Estimated by a model fitted to DFT

| crystal | method | remark | work of separation [J m⁻²] |
|---|---|---|---|
| C2/c Nb2O5 (001) on a P-1 Te3SeO8 (001) substrate | estimated r2SCAN+rVV10 | - | 0.74 |
| Zr (0001) on YAlO3 (001) | estimated r2SCAN+rVV10 | this method failed a lab check: a work of adhesion's change between two substrates | 2.37 |